Machine-learning estimates, not calculations

Crystal  Symmetry  System  Theory  Remark  Result
GaSb-I  -  interstitial Ga atom directly beside the N_Sb substitutional defect  ML-predicted HSE06  -  complex binding energy with E_F at mid-gap 0.94 eV
β-Si3N4  P63/m  S-on-N substitution and the N_i defect side by side  ML-estimated HSE06  -  binding energy (positive if they attract) (S_N(+1) + N_i(0) → S_N–N_i(+1)) 0.08 eV
monoclinic HfO2  -  interstitial Mn beside a Sr_Hf substitution  ML-HSE06  -  energy gain upon Sr_Hf(-2) + Mn_i(+3) → Sr_Hf–Mn_i(+1) 1.98 eV
tetragonal SrTiO3  -  nearest-neighbor pair of molybdenum at a strontium site and carbon substituting for titanium  ML-estimated HSE06  -  equilibrium binding energy at the host's own trapped hole's level 0.53 eV
zinc-blende SiGe  -  complex of an O atom occupying a Si lattice site and a vanadium interstitial, compositionally ordered alloy  ML-estimated HSE06  -  binding energy (positive if they attract) (between neutral defects) 1.98 eV
fluorite CaF2  -  interstitial Cu and N occupying one F site on neighbouring sites  ML-HSE06  shallow levels aren't counted  +5/+4 thermodynamic level (from VBM) 1.12 eV
2H-WSe2  P63/mmc  C on Se's site next to In on W's site  ML-HSE06  -  pair binding energy (C_Se(-1) + In_W(-2) → C_Se–In_W(-3)) -0.64 eV
β-SiC  -  1NN complex of substitutional O on the Si site with interstitial K  estimated HSE06  -  binding energy of the +2 complex 0.42 eV